Learned estimates of DFT results for known or invented materials:

[ML-r2SCAN+rVV10] Sb2Se3(100) with a La2Si2O7(001) overlayer, lattice match 2 (remark: this method failed a lab check): work per unit area to separate the interface into two free surfaces = 0.45 J m-2
[ML-r²SCAN] ZnSnSiO5 (P-1): directionally averaged lattice thermal conductivity κl at room temperature for a monoisotopic composition (Peierls–Boltzmann equation, r2SCAN) = 3.7 W/(m K)